A fitted model's guesses:

crystal  space group  method  remark  estimated min. direct gap [eV]
Li4Mn3O16P4Zn  Pm, #6  ML-HSE  -  4.58
AlPSZn  Pm, #6  ML-HSE  -  3.07
Hf4O9Sr  Pbca, #61  ML-HSE  -  5.79
Li7NbO6  P2_13, #198  ML-HSE  -  5.77
Na6TaNbSe8  Cmcm  ML-HSE  -  2.35
Cd3S2Se  P2_1, #4  ML-r2SCAN+rVV10  -  1.38
C24H30Dy2O18V6  P-1, #2  ML-HSE  4f levels left out  3.08
LuI3 (lutetium triiodide)  R-3, #148  ML-r2SCAN+rVV10  -  3.54
S8SiSn3  P-42m, #111  ML-HSE  -  1.90
SrMgBe4H12  I-42d  ML-r²SCAN  -  4.91
C6H6CuN5  Pmmn, #59  ML-HSE  -  4.56
CoLi4O6P  C2, #5  ML-r2SCAN+U  -  3.11
CaMg4O9  P4/n  ML-r2SCAN+U  -  4.12
Cr2LaNaO8  P4/nnc, #126  ML-r²SCAN  -  2.79
skinnerite (Cu3S3Sb)  -  ML-r²SCAN  -  1.28
Ba3O12Ti2V2  Pn-3m, #224  ML-HSE  -  2.54
Na4Li12In4SiSe12  I23  ML-HSE  -  2.34
AgCsS3Zr  Cmcm, #63  ML-HSE  -  1.77
Cs2ZnNp2S6  C2/m  ML-HSE  -  2.54
Mn2OSrTe2  Pmmn, #59  ML-HSE  -  2.46
InO11PSr2V2  P2_1/c, #14  ML-HSE  -  4.78
Cl40Cu3Li33Mg2  Fm-3m, #225  ML-HSE  -  4.81
Cs2FO4SrTa  Cmcm, #63  ML-HSE  -  5.74
GeInNaSe6Te  C2, #5  ML-r2SCAN+rVV10  -  1.58